Estimated by a model fitted to DFT

At the surrogate r2SCAN+rVV10 level, FeSi(100) with a RuO₂(110) overlayer (remark: this method failed a lab check: work of separation) shows an interface separation energy of 2.92 J/m^2. According to surrogate r2SCAN+rVV10, ThSe(100) with a FeAl₃Si₂(001) overlayer has an interface separation energy of 2.22 J/m^2. At the surrogate r2SCAN+rVV10 level, Pmmn CuTe(001) on I4/mmm Dy2O2Te(101) (remark: this method failed a lab check: work of separation) shows an interface separation energy of 0.39 J/m^2. According to surrogate r2SCAN+rVV10, Ag₂SeO₄(001) with a Ti₃AlC₂(0001) overlayer (remark: this method failed a lab check: work of separation) has an interface separation energy of 5.9 J/m^2.